In₀.₆₈₇₅Al₀.₃₁₂₅As₀.₂₅Sb₀.₇₅/ZnₓMg₁₋ₓS (x = 0.125) heterojunction on a (001) GaAs₀.₆₂₅P₀.₃₇₅ substrate | ML-HSE06 + SOC (remark: this method failed a lab check) | conduction band offset Ec(Zn₀.₁₂₅Mg₀.₈₇₅S) − Ec(In₀.₆₈₇₅Al₀.₃₁₂₅As₀.₂₅Sb₀.₇₅): 0.66 eV
TiGa₂BaO₆ (#15), Ba–Ga exchange defect, charge: 0 | ML-r²SCAN | energy cost of swapping two nearby atoms: 3.44 eV
MoS₂ monolayer contacted by NiSi₂(110) | ML-r2SCAN+rVV10 with HSE06 band edges (remark: this method failed a lab check) | Schottky barrier Φn: 0.73 eV
a-Y-Si-Cu-Ni (17 at.% Si, 17 at.% Cu and 11 at.% Ni, balance Y, ρ = 1.703 g/cm³) | ML-r2SCAN+rVV10 (remark: a learned potential made the glass) | Young's modulus E: 54 GPa
film of TiSb₂(110) on Bi₂O₂Te(103) | ML-r2SCAN+rVV10 with HSE06 band edges (remark: this method failed a lab check) | Schottky barrier Φn: -0.45 eV
amorphous PuₓSi₁₋ₓO₂ (x = 0.7)/Si insulator-semiconductor interface | ML-r2SCAN with hybrid band edges (remark: a learned potential made the glass; this method failed a lab check) | conduction band offset Ec(Pu₀.₇Si₀.₃O₂) − Ec(Si): 1.20 eV
BTaO₄ (#8) | ML-r²SCAN | average linear thermal expansivity at room temperature: 3.0 ×10⁻⁶ K⁻¹
2L-NiSeO₃ | ML-r2SCAN+rVV10 (remark: this method failed a lab check) | work of separation: 0.344 J/m^2